# Machine-learning estimates for known or invented materials (not first-principles results)

[ML-r2SCAN+rVV10] cesium tin telluride (Cs2SnTe3) (C2/m), temperature: 300: isotopically pure average lattice thermal conductivity at 300 K (r2SCAN, BTE) = 0.26 W/m·K
[ML-DFT-r2SCAN] Ca4SSe3 (R3m), temperature: 300: isotopically pure average lattice thermal conductivity at 300 K (r2SCAN, BTE) = 5 W/m·K
[ML-r2SCAN+rVV10] SnSe (P21/c), temperature: 300: isotopically pure average lattice thermal conductivity at 300 K (r2SCAN, BTE) = 1.5 W/m·K
[ML-r2SCAN+rVV10] C12H11ClFeO (P21), temp. 300 K: κL (isotopically pure) = 1.6 W/m·K
[ML-DFT-r2SCAN] CHF2KO4S2 (P21/c), temp. 300 K: κL (isotopically pure) = 0.8 W/m·K
[ML-r2SCAN+rVV10] Cs2BaZnSn4Te8 (P21): isotopically pure average lattice thermal conductivity at 300 K (r2SCAN, BTE) = 0.28 W/m·K
[ML-DFT-r2SCAN] francium lithium beryllium telluride (Fr2Li4Be2Te5) (P42/mnm), temp. 300 K: κL (isotopically pure) = 1.1 W/m·K
[ML-r2SCAN+rVV10] LiErS2 (R-3m): isotopically pure average lattice thermal conductivity at 300 K (r2SCAN, BTE) = 3 W/m·K